ML-r2SCAN gives GaFe₂Ag (Pm3̄m, No. 221) a phonon-limited resistivity at 300 K of 13 μΩ cm. ML-PBEsol predicts that V2Zn3Ni7Ru (P-4m2) has a phonon-limited resistivity at 300 K of 40 μΩ cm. ML-r2SCAN predicts that Mg₃Mn₂In₂Ag₁₀ (R3̄m, No. 166) has a phonon-limited resistivity at 300 K of 15 μΩ cm. ML-r2SCAN predicts that La₂Ni₂Bi (Immm, No. 71) has a phonon-limited resistivity at 300 K of 90 μΩ cm. ML-PBEsol + SOC gives Zr2SnC (P63/mmc) a phonon-limited resistivity at 300 K of 16 μΩ cm. ML-r2SCAN gives Au₈Si₃ (P6̄, No. 174) a phonon-limited resistivity at 300 K of 45 μΩ cm. ML-r2SCAN gives NpBi3 (I4/mmm) a phonon-limited resistivity at 300 K of 61 μΩ cm. ML-r2SCAN predicts that CaAu₄P₂ (P4₂/mnm, No. 136) has a phonon-limited resistivity at 300 K of 41 μΩ cm. ML-PBEsol + SOC predicts that Mg₂Ir (I4/mcm, No. 140) has a phonon-limited resistivity at 300 K of 16 μΩ cm. ML-r2SCAN gives DyCu2Al2 (I4/mmm) a phonon-limited resistivity at 300 K of 11 μΩ cm. ML-r2SCAN gives Pd8ZnSb2 (R-3c) a phonon-limited resistivity at 300 K of 15 μΩ cm. ML-r2SCAN predicts that Mg₄Rh₂SnSi (P6̄m2, No. 187) has a phonon-limited resistivity at 300 K of 14 μΩ cm. ML-r2SCAN predicts that CoGe₂Si₂ (P4bm, No. 100) has a phonon-limited resistivity at 300 K of 26 μΩ cm. ML-PBEsol predicts that Ta₂RhSi (P2₁/m, No. 11) has a phonon-limited resistivity at 300 K of 42 μΩ cm. ML-r2SCAN predicts that Li₃Ge₄Sn₁₁ (Amm2, No. 38) has a phonon-limited resistivity at 300 K of 65 μΩ cm. ML-r2SCAN gives Er₁₀In₂Ge₂Pd₈Se₉ (P4/mmm, No. 123) a phonon-limited resistivity at 300 K of 50 μΩ cm. ML-r2SCAN gives TaAlMo2C2N2 (Pmm2) a phonon-limited resistivity at 300 K of 28 μΩ cm. ML-r2SCAN predicts that BaCo₂Si₂ (I4/mmm, No. 139) has a phonon-limited resistivity at 300 K of 20 μΩ cm. ML-r2SCAN predicts that Nb8TeC4 (C2/m) has a phonon-limited resistivity at 300 K of 84 μΩ cm. ML-PBEsol gives Sr6Al5In4Ni7 (P-3m1) a phonon-limited resistivity at 300 K of 36 μΩ cm. ML-PBEsol predicts that NiFeCo2 (P4/mmm) has a phonon-limited resistivity at 300 K of 2.6 μΩ cm. ML-r2SCAN gives Ir₉Y₆Ga₂Sn (P6/mmm, No. 191) a phonon-limited resistivity at 300 K of 54 μΩ cm. ML-PBEsol gives ScZrN2 (P4/mmm) a phonon-limited resistivity at 300 K of 9 μΩ cm. ML-PBEsol gives Zr4RhH12 (Im-3m) a phonon-limited resistivity at 300 K of 23 μΩ cm.